Estimates from a network trained on simulations for known or invented materials:

ML-r2SCAN+rVV10 run on triclinic C26H20B2F8N8Pb (space group No. 2) finished: effective mass of holes = 6 m0
ML-r2SCAN, quasi-harmonic to first order run on triclinic Li9Sc2Rh3BrF23 (space group No. 2) finished: r2SCAN-calculated average linear thermal expansivity at room temperature = 25 10⁻⁶/K
ML-r²SCAN run on triclinic CsYI4O12 (space group No. 2), (001) facet finished: ionization energy = 6.1 eV
ML-r²SCAN run on tetragonal SrCrO4 (strontium chromate) (space group No. 141) finished: direction-averaged phonon thermal conductivity of the isotopically pure crystal at room temperature from the Boltzmann transport equation with r2SCAN = 5 W/(m K)
ML-HSE run on orthorhombic CaZr4Sc8Cu3O24 (space group No. 19) finished: high-frequency dielectric constant ε_∞ = 4.2
ML-r²SCAN run on hexagonal MnPtNi (space group No. 189) finished: ħω_p = 3.9 eV
ML-r2SCAN+rVV10 run on Si–Al–Ca–O–N glass (26 at.% Si, 8.3 at.% Al, 3.4 at.% Ca, 51.1 at.% O and 11.2 at.% N) (remark: a learned potential made the glass) finished: formation energy E_f = -2.7 eV atom⁻¹
ML-RPBE run on SrSc4O6 (space group Cmcm), (011) surface finished: ΔE_C (RPBE) = 2.8 eV
ML-HSEsol run on monoclinic CsKGeSe2S (space group No. 12) finished: predicted energy band gap = 2.9 eV
an ML model of the study of a defect (r2SCAN+rVV10, against HSE06's band edges) run on hexagonal InAs (indium(III) arsenide) (space group No. 186), O interstitial (O_i) (remark: further charges may be stable) finished: defect formation energy at mid-gap under the most favorable growth conditions = 1.8 eV
ML-HSE run on rhombohedral Na3CrH6 (space group No. 148) finished: predicted energy band gap = 4.7 eV
ML-r2SCAN+rVV10 with HSE06 band edges run on AgMg(110) coating on rutile-structured SnO2(110) finished: electron injection barrier = -0.4 eV